Estimates for ideal, clean interfaces

## Pm-3m MgPd(111) on I-4 Ni3P(110)
estimated r²SCAN+rVV10 results
W_sep: 2.65 J m⁻²

## FePt (001) [P4/mmm]/ZrSi2 (010) [Cmcm] junction
estimated r²SCAN+rVV10 results
W_sep: 5.07 J m⁻²

## Li2Te (110) [Fm-3m]/HfSe2 (0001) [P-3m1] junction
estimated r²SCAN+rVV10 results
W_sep: 0.26 J m⁻²

## TlBr (110) [Pm-3m]/SiC2N4 (110) [Pn-3m] junction
estimated r²SCAN+rVV10 results
W_sep: 0.15 J m⁻²

## MgAg (110) [Pm-3m]/Sr2TiO4 (001) [I4/mmm] junction
estimated r²SCAN+rVV10 results
remark: this method failed a lab check: work of separation
W_sep: 0.78 J m⁻²

## Ti9Se2 (010) [Pbam]/TaC (100) [Fm-3m] junction
estimated r²SCAN+rVV10 results
W_sep: 2.23 J m⁻²

## Fd-3m ZnGa2O4(100) on Pca21 PtGeSe(010)
estimated r²SCAN+rVV10 results
W_sep: 1.32 J m⁻²

## BaZnOS (110) [Cmcm]/Pr2O2Se (0001) [P-3m1] junction
estimated r²SCAN+rVV10 results
W_sep: 1.12 J m⁻²

## K2SO4 (100) [Pnma]/BaF2 (111) [Fm-3m] junction
estimated r²SCAN+rVV10 results
W_sep: 0.27 J m⁻²

## Nb4N5 (100) [I4/m]/P (010) [Cmce] junction
estimated r²SCAN+rVV10 results
remark: this method failed a lab check: work of separation
W_sep: 1.05 J m⁻²

## YGe (111) [Cmcm]/Sb (0001) [R-3m] junction
estimated r²SCAN+rVV10 results
W_sep: 0.78 J m⁻²

## W (100) [Im-3m]/K (111) [Im-3m] junction
estimated r²SCAN+rVV10 results
W_sep: 0.98 J m⁻²

## LaRh2 (100) [Fd-3m]/RbO (011) [Immm] junction
estimated r²SCAN+rVV10 results
remark: this method failed a lab check: work of separation
W_sep: 0.76 J m⁻²

## P4132 Ta3Al2C(100) on I41/amd WB(001)
estimated r²SCAN+rVV10 results
W_sep: 4.34 J m⁻²

## PdTe (10-11) [P6_3/mmc]/V2MoO8 (010) [Cmm2] junction
estimated r²SCAN+rVV10 results
remark: this method failed a lab check: work of separation
W_sep: 0.66 J m⁻²

## NbSb2 (001) [C2/m]/Cs2S (001) [Pnma] junction
estimated r²SCAN+rVV10 results
remark: this method failed a lab check: work of separation
W_sep: 0.67 J m⁻²